Values estimated by a neural network:

Crystal & Symmetry & System & Functional & Remark & Result \\
\hline
Gd3Zn2In & F-43m & - & ML-r2SCAN meta-GGA & - & incompressibility 59 GPa \\
Sr4In6N12Te & I-43m & - & ML-r2SCAN meta-GGA & without LO-TO splitting & highest-frequency Γ mode without LO–TO splitting 1331 1/cm \\
ScNiCuSn & P-6m2 & - & ML-r2SCAN meta-GGA & - & plasma energy 4.09 eV \\
crystalline Nb3AlN4 deposited on a-HfO2, interfacial oxygen 2 nm⁻² & - & - & ML-r2SCAN meta-GGA & a learned potential made the glass; this method failed a lab check & effective work function (EWF) 3.92 eV \\
Ge/Si0.71875Ge0.28125 on GaAs(001) & - & - & ML-HSE06 + spin-orbit coupling & this method failed a lab check & conduction band discontinuity ΔEc (positive if higher in the second layer) -0.48 eV \\
Al4Ni5Pt & Pm & - & ML-r2SCAN, from the Fermi surface & - & mean free-carrier plasma frequency ωpl 4.59 eV \\
PbSnO3/AgTaO3 on a (001) SrTiO3 substrate & - & - & an ML model of a dielectric-dependent hybrid + spin-orbit coupling & this method failed a lab check & conduction band discontinuity ΔEc (positive if higher in the second layer) 0.10 eV \\
Pd6Zn5Al & Immm & (101) surface & ML-r2SCAN meta-GGA & - & γ_surf 1.52 J m-2 \\
AsTeS glass (atomic ratio As:Te:S = 8:45:47) & - & - & ML-r2SCAN+rVV10 & a learned potential made the glass & energy of formation 0.11 eV per atom \\
amorphous Zr14Se52Te34 & - & - & ML-r2SCAN+rVV10 & a learned potential made the glass & tensile modulus 21.1 GPa \\
CaTmAuO3 & P21/m & Tm vacancy, in the growth that favours it most & ML-r2SCAN with HSE06 band edges & further charges may be stable & formation energy with the Fermi level at midgap 1.60 eV \\
W & Im-3m & dilute Pt solute & ML-r2SCAN meta-GGA & - & ΔH_sol (elemental solute reference) 0.93 eV \\
TiAl2 on a Si (100) substrate, with interfacial Sn & - & - & ML-r2SCAN meta-GGA & - & interfacial energy γ 1.08 J m-2 \\
ZnCdSe (Zn fraction 0.3125)/ZnSe on a (001) InP substrate & - & - & ML-HSE06 + spin-orbit coupling & this method failed a lab check & conduction band discontinuity ΔEc (positive if higher in the second layer) 0.53 eV \\
CuGa2 on an AlGaN2 (0001) substrate & - & - & ML-r2SCAN with HSE06 band edges & this method failed a lab check & Schottky barrier Φn 1.92 eV \\
AlGaN (Al fraction 0.6875)/In0.1875Al0.5625Ga0.25N on a (10−10) Al0.5Ga0.5N substrate & - & - & ML-HSE06 + spin-orbit coupling & this method failed a lab check & valence band discontinuity ΔEv (positive if higher in the first layer) -0.37 eV \\
Sr2MgMo2F14 & P-1 & - & ML-r2SCAN+U and HSE06 & - & high-frequency dielectric constant ε∞ 2.25 \\
Mg2Sc2Zn2GeO9(100) slab & P21 & - & ML-r2SCAN meta-GGA & - & ionization potential (IP) 6.28 eV \\
TiC (100)/1L h-BN junction & - & - & ML-r2SCAN+rVV10 & - & work of separation without relaxation 0.40 J m-2 \\
K2Sn2Te4MoO6 & I213 & - & ML-r2SCAN+rVV10 & - & isotope-pure κph at T = 300 K, averaged over directions (BTE, r2SCAN) 0.67 W m-1 K-1 \\
amorphous SiO2/HfO2 with an oxide layer of 50% Te and 50% V & - & - & ML-r2SCAN meta-GGA & a learned potential made the glass; this method failed a lab check; the HfO2 is largely crystalline & ΔVth -0.665 V \\
La2GeCu & Amm2 & - & ML-r2SCAN meta-GGA & - & plasma energy 2.22 eV \\
Ga4Ag2Mo5PtAu2 & I-4 & - & ML-r2SCAN meta-GGA & - & incompressibility 165 GPa \\
monoclinic Y2SiO5 (10-1) with a cubic ScSe (100) overlayer & - & - & ML-r2SCAN+rVV10 with HSE06 band edges & this method failed a lab check & Schottky barrier Φn 1.35 eV \\